Rough figures, taken from calculations and perturbed at random

formula & symmetry & system & theory & remark & result \\
\hline
β-Ga2O3 & - & first-neighbour pair formed by N substituting for O and the Be_Ga substitutional defect & approximate HSE06 & Be_Ga–N_O(+6) has rearranged away from the named sites; the host may rearrange around Be_Ga–N_O(+6); Be_Ga–N_O(+6) may not be converged & binding energy (positive if they attract) (Fermi level at the host's own trapped hole's level) 2.83 eV \\
diamond cubic Si & Fd-3m & 1NN complex of one C atom in place of a host Si atom with the N_i defect & approximate HSE06 & - & binding energy (positive if they attract) (C_Si(0) + N_i(+1) → C_Si–N_i(+1)) 1.06 eV \\
quartz (SiO2) & P3221 & N on O's site next to interstitial Li & approximate HSE06 & - & binding energy (positive if they attract) (Fermi level at mid-gap) 1.92 eV \\
α-Al2O3 & R-3c & V_O defect and the V_Al defect side by side & approximate HSE06 & v_Al can rearrange into a lower defect & stabilization energy of the pair in v_Al(-1) + v_O(+2) → v_Al–v_O(+1) 2.88 eV \\